Surrogate-model predictions

## body-centered cubic V(110)/monoclinic In2Ge2O7(010) stack
surrogate r²SCAN+rVV10 results
remark: this method failed a lab check: work of separation
ideal work of separation (W_sep): 3.06 J/m²

## cubic YPt3(111)/hexagonal Nb5N6(0001) stack
surrogate r²SCAN+rVV10 results
ideal work of separation (W_sep): 2.71 J/m²

## cubic GaN(110)/orthorhombic Sr2PdO3(001) stack
surrogate r²SCAN+rVV10 results
ideal work of separation (W_sep): 0.94 J/m²

## I4/mmm VNi3(001) on Fm-3m SrO(100)
surrogate r²SCAN+rVV10 results
remark: this method failed a lab check: work of separation
ideal work of separation (W_sep): 2.2 J/m²

## Fm-3m DyH2(110) on I4/mmm Ca2ZnN2(001)
surrogate r²SCAN+rVV10 results
remark: this method failed a lab check: work of separation
ideal work of separation (W_sep): 1.29 J/m²

## bct In(001)/B1 NaH(100) stack
surrogate r²SCAN+rVV10 results
remark: this method failed a lab check: work of separation
ideal work of separation (W_sep): 0.42 J/m²

## P6/mmm ScB2(10-11) on R3m NiS(11-20)
surrogate r²SCAN+rVV10 results
ideal work of separation (W_sep): 2.42 J/m²

## hexagonal Nb4AlC3(0001)/CsCl-type ErMg(111) stack
surrogate r²SCAN+rVV10 results
ideal work of separation (W_sep): 3.27 J/m²

## orthorhombic Hf3AlN(010)/hexagonal ZnO(0001)A stack
surrogate r²SCAN+rVV10 results
remark: this method failed a lab check: work of separation
ideal work of separation (W_sep): 3.94 J/m²

## cubic Fe(100)/tetragonal Ba3TiS5(001) stack
surrogate r²SCAN+rVV10 results
remark: this method failed a lab check: work of separation
ideal work of separation (W_sep): 0.64 J/m²

## delafossite PtCoO2(0001)/ζ-Fe2N-type V2C(010) stack
surrogate r²SCAN+rVV10 results
ideal work of separation (W_sep): 6.31 J/m²

## β-DyH2(110)/MgCu2-type ZrW2(110) stack
surrogate r²SCAN+rVV10 results
ideal work of separation (W_sep): 2.91 J/m²

## Sn(100) on C-ended Ti3AlC(111) (antiperovskite structure)
surrogate r²SCAN+rVV10 results
remark: this method has passed no lab check, and failed one on pairs that react
separation work: 2.09 J/m²

## Fm-3m Pb(100) on Fm-3m CoSi2(110)
surrogate r²SCAN+rVV10 results
ideal work of separation (W_sep): 1.61 J/m²

## 413 MAX phase AlTi4N3(0001)/cubic LaPd3(111) stack
surrogate r²SCAN+rVV10 results
ideal work of separation (W_sep): 3.78 J/m²

## hexagonal LiO(10-10)/tetragonal Ba2PbO4(001) stack
surrogate r²SCAN+rVV10 results
ideal work of separation (W_sep): 0.82 J/m²

## bcc Cr(100)/stannite-type Cu2CdGeTe4(110) stack
surrogate r²SCAN+rVV10 results
remark: this method failed a lab check: work of separation
ideal work of separation (W_sep): 1.93 J/m²

## orthorhombic MoGe2(101)/cubic SrF2(111) stack
surrogate r²SCAN+rVV10 results
remark: this method failed a lab check: work of separation
ideal work of separation (W_sep): 0.64 J/m²

## cubic ZnSe(110)/rhombohedral NaInSe2(01-12) stack
surrogate r²SCAN+rVV10 results
ideal work of separation (W_sep): 0.5 J/m²

## cubic LaMg2(110)/TaN(11-20) [P-62m] stack
surrogate r²SCAN+rVV10 results
ideal work of separation (W_sep): 3.01 J/m²

## Fm-3m Au(111) on P6/mmm ScB2(0001)
surrogate r²SCAN+rVV10 results
ideal work of separation (W_sep): 3.46 J/m²

## P63/mmc Os(10-10) on Fm-3m LaS(100)
surrogate r²SCAN+rVV10 results
ideal work of separation (W_sep): 3.1 J/m²

## Fm-3m ThN(111) on Fm-3m Na2Se(110)
surrogate r²SCAN+rVV10 results
remark: this method failed a lab check: work of separation
ideal work of separation (W_sep): 0.86 J/m²

## tetragonal Cu2CdSiTe4(110)/cubic PbF2(110) stack
surrogate r²SCAN+rVV10 results
ideal work of separation (W_sep): 0.47 J/m²

## Y(0001) on Ni2Si(210)
surrogate r²SCAN+rVV10 results
remark: this method has passed no lab check, and failed one on pairs that react
separation work: 3.53 J/m²

## Fd-3m YPt2(110) on Pm-3n Nb3Au(110)
surrogate r²SCAN+rVV10 results
ideal work of separation (W_sep): 4.61 J/m²

## tetragonal MoSi2(001)/orthorhombic Cu2GeTe3(010) stack
surrogate r²SCAN+rVV10 results
ideal work of separation (W_sep): 1.14 J/m²

## orthorhombic La3TaO7(110)/rhombohedral RbLaS2(10-14) stack
surrogate r²SCAN+rVV10 results
ideal work of separation (W_sep): 0.69 J/m²

## P21/m Ta2Se3(10-1) on P2/c MgWO4(010)
surrogate r²SCAN+rVV10 results
remark: this method failed a lab check: work of separation
ideal work of separation (W_sep): 0.44 J/m²

## rhombohedral YOF(01-12)/cubic K2O(111) stack
surrogate r²SCAN+rVV10 results
ideal work of separation (W_sep): 0.36 J/m²

## tetragonal MoSi2(001)/orthorhombic BaAg2(011) stack
surrogate r²SCAN+rVV10 results
ideal work of separation (W_sep): 1.75 J/m²

## Pb(111) on CoO-terminated PtCoO2(01−11)
surrogate r²SCAN+rVV10 results
remark: this method has passed no lab check, and failed one on pairs that react
separation work: 1.67 J/m²